Machine-learning estimates (not first-principles results)

Calculations on Ta6NbZr (space group P4/mmm, #123) with ML-r2SCAN yield a reflectance (650 nm) of 64.4 %.
With ML-r2SCAN, we obtain for SrEr (space group P4/mmm, #123) a reflectance (650 nm) of 55.4 %.
With ML-r2SCAN, we obtain for Al4AgMnMg2 (space group Amm2, #38) a reflectance (650 nm) of 63.5 %.
Calculations on ordered Mg0.5Zn1.5Cu (space group Cmcm, #63) with ML-r2SCAN yield a reflectance (650 nm) of 77.5 %.
With ML-r2SCAN, we obtain for Zn2In3Ba (space group C2/m, #12) a reflectance (650 nm) of 65.9 %.
Calculations on GaOs2Mn4Si (space group P-4m2, #115) with ML-r2SCAN yield a reflectance (650 nm) of 53.2 %.
With ML-r2SCAN, we obtain for IrZrSc (space group I4/mmm, #139) a reflectance (650 nm) of 51.2 %.
Calculations on HoZn2In (space group Fm-3m) with ML-r2SCAN yield a reflectance (650 nm) of 62.9 %.
Calculations on Ni2YCa (space group Amm2, #38) with ML-r2SCAN yield a reflectance (650 nm) of 55.1 %.
Calculations on BaYZn2 (space group P4/mmm) with ML-r2SCAN yield a reflectance (650 nm) of 51.7 %.
With ML-r2SCAN, we obtain for TaV4Si10Ge6Mo11 (space group P63/mmc, #194) a reflectance (650 nm) of 50.9 %.
With ML-r2SCAN, we obtain for Al3RhY2 (space group R-3m, #166) a reflectance (650 nm) of 60.5 %.
With ML-r2SCAN, we obtain for Sc6GeSe2S3 (space group C2/m, #12) a reflectance (650 nm) of 29.8 %.
With ML-r2SCAN, we obtain for MgZn2Ge2 (space group P4/nmm) a reflectance (650 nm) of 53.6 %.
Calculations on CuPtTaSb (space group P2/m, #10) with ML-r2SCAN yield a reflectance (650 nm) of 51.4 %.
With ML-r2SCAN, we obtain for SnAg3Ni2Al (space group Pmm2, #25) a reflectance (650 nm) of 58.7 %.